Estimates, from a fitted model

For each compound: ML-estimated Young's modulus [GPa]; ML-estimated coefficient of thermal conductivity [W/(cm K)]
Ba5Sb4, 41.9 0.0075
V2.72C1.28, 284 0.263
Cs2InO4, 37.9 0.0105
Ti0.78Ta0.22Sb, 132 0.057
Ho0.4Er1.6CoGe2, 148 0.0181
Sn2Sr, 52 0.0218
CrFe2, 263 0.168
Al2.9285Ni2.0495Co0.0154Fe0.0066, 234 0.73
Na2WS4, 22.2 0.0143
HfNbTaPtZrC5, 327 0.128
Ca2Ti2GaBi, 86 0.0164
Zr6V4C7N3 (Fm-3m, no. 225), 397 0.145
CrRuPd, 272 0.315
Br0.5Cl0.5, 11.9 0.0124
Ti2C4P3N, 87 0.078
Sc0.67Yb1.33Si2O7, 197 0.0406
ZrCoP, 291 0.096
Na0.9K0.1YF4, 82 0.0390
NbO4, 59 0.0324
BaSm2Al2O7, 239 0.0316
TiScCN, 389 0.255
Ir0.8Ni0.2O2, 230 0.402
V2P0.86As0.14Si, 261 0.210
Yb2Gd2Er2Si6O21 (C2/m, no. 12), 177 0.0388